Estimates from a network trained on simulations (not first-principles results)

Calculations on HfNSc2Zn (P4/mmm) with ML-DFT-r2SCAN yield a predicted E_gap of 0.00 eV.
With ML-DFT-r2SCAN, we obtain for MoNi3O3 (R3m) a predicted E_gap of 0.00 eV.